Estimates, from a fitted model

For each compound: ML-estimated fusion temperature [K]; ML-estimated formation enthalpy [eV per atom]; ML-estimated thermal conductivity κ [W/(cm K)]
MnH2: 1032 -0.12 0.13
Al5Pd13: 1591 -0.71 0.46
Al2ZnSi2O8: 1828 -3.10 0.039
Nd2Tb: 1292 -0.06 0.09
BaSb: 1451 -1.13 0.014
ZrBr4 (I41/amd, no. 141): 618 -1.58 0.009
SrNiGe2O6: 1742 -2.16 0.033
Na3HoF6: 1178 -3.58 0.026
TeBr4: 451 -0.39 0.0054
LaTlCdSe3: 1212 -1.24 0.0066
Na6Ti2Se7: 965 -1.25 0.011
TiGa (Pm-3m, no. 221): 1734 -0.48 0.30
IrAs: 1616 -0.33 0.11
MgSi: 1164 -0.10 0.18
Dy3AsCl12: 691 -2.05 0.0070
GdScNiI2O9: 1367 -1.90 0.014
GaNaS2: 1167 -1.18 0.035
Gd3Sc5O12: 2466 -3.90 0.036
Na8CeO6: 1287 -2.01 0.036
Cs2Cr2O7: 725 -1.97 0.013
Lu26Pb8In9: 1646 -0.57 0.029
KNaO: 1044 -1.36 0.027
Sr2ZnSO6: 1488 -2.50 0.021
IrMn2S4: 1439 -0.76 0.030
ErGaCo2: 1495 -0.45 0.15
ZrRuSn: 1911 -0.67 0.10
Cd2P8Pb9O31: 1239 -2.06 0.012
K1.25Bi7.25Zn0.35Pb3.15Se15: 1031 -0.44 0.0055
NdAl2Ni: 1426 -0.61 0.20
Ba3CaGeN4: 1455 -0.86 0.013
Cs4Sn23: 625 -0.19 0.065
CuI2: 649 -0.23 0.015